Estimates, from a fitted model

Columns: ML-estimated energy gap [electron volts]; ML-estimated thermal conductivity [W/(m K)]; ML-estimated fusion temperature [K]; ML-estimated enthalpy of formation ΔH_f [eV/atom]
La3In0.94Al0.06Ge0.5S7 2.57 0.94 1566 -1.86
cesium hexabromoselenate 2.19 0.498 899 -1.08
BeCd3H6Cl2O6 4.39 1.67 878 -1.38
Fe₁.₈₈B₀.₁₂O₃ 2.23 7.8 1668 -1.75
Cs0.95Rb0.05Br 7.01 0.75 893 -2.10
AlDy₃S₆ 2.92 1.58 1714 -2.10
Zn0.2Cd2.8SeS2 2.18 4.33 1509 -0.78
Al₂Bi₂Cl₈Se₃Tl₂ 2.16 0.400 657 -1.14
HoNb0.6Ta0.4O4 4.64 2.40 2156 -3.52
AlFe₂O₁₂P₃ 3.07 4.56 1291 -2.44
Nd₀.₇₅Tb₁.₂₅MnFeO₆ 1.30 2.47 1942 -2.90
AgGaMg₂Se₄ 2.45 1.18 1285 -0.98
FeGa2.19Al0.81 0.32 4.94 1070 -0.24
GeKS₅V 1.31 1.22 944 -0.88
Cs₂H₆InK 3.58 1.17 679 -0.26
AgYGeS4 2.61 1.00 1220 -1.10
AsCsHg 0.36 1.13 793 -0.41
Na₀.₆Cu₀.₄AsSnS₄ 1.54 0.90 805 -0.51
Nb₂Rb₃SSb₁₁ (Cc, No. 9) 0.67 0.87 917 -0.39
K₂Sb₂Se₉Tm₂ 1.39 0.79 1042 -1.10
BaSrGeSe4 2.46 0.81 1370 -1.53
InKPb₂S₆ 1.77 0.91 918 -0.60
Cl₂HgHoO₂ 3.32 1.32 1075 -2.08
PrEu₀.₀₂Sc₀.₉₈O₃ 5.58 3.32 2464 -3.90